crystal	space group	system	functional	remark	result
Bi₃Ni in contact with amorphous HfO₂, interfacial oxygen 7 nm⁻²	-	-	ML-r2SCAN	a learned potential made the glass; this method failed a lab check	gate electrode EWF 5.09 eV
Ba2CaMg4PoTe6	I-42d	temperature: 300	ML-r²SCAN+rVV10	-	isotopically pure average lattice thermal conductivity at 300 K (r2SCAN, BTE) 0.81 W/mK
NaGeSi2BO8	P-1	-	ML-r2SCAN	-	electronic part of the relative permittivity at the r²SCAN level 2.56
amorphous SiO₂/HfO₂ with a mixed-oxide dipole layer (75% W, 25% Cs)	-	-	ML-r2SCAN	a learned potential made the glass; this method failed a lab check; the HfO2 is largely crystalline	ΔV_T -0.861 V
ZnGaSnAs₃	I4̄2d	-	ML-r²SCAN+rVV10	-	hole mass 0.35 m0
ordered Cd₀.₅Zn₀.₅Te	I4̄2d	Pm_Zn defect	ML-HSE06	further charges may be stable; 4f levels left out	(1+/0) thermodynamic transition level above the valence band edge 1.86 eV
HfMnCo₂	P4/mmm	-	ML-r2SCAN	-	K_0 166 GPa
Bi (0001) bonded to IrO₂ (100)	-	-	ML-r²SCAN+rVV10	this method failed a lab check	reversible work per unit area to separate the interface into two free surfaces 1.43 J/m2
Sr₃Ti₂O₆(1 0 1)	I4/mmm	-	ML-r²SCAN+rVV10	-	vacuum work function 2.40 eV
Sr4LaGd3Y4Se16	P23	temperature: 300	ML-r2SCAN	-	isotopically pure average lattice thermal conductivity at 300 K (r2SCAN, BTE) 0.79 W/mK
Rb₂TeF₆	Fm3̄m	-	ML-HSE06	-	electronic dielectric constant 2.11
Li₉Y₃SiI₃Cl₁₈	Pc	-	ML-r²SCAN+rVV10	-	predicted band-gap energy 1.09 eV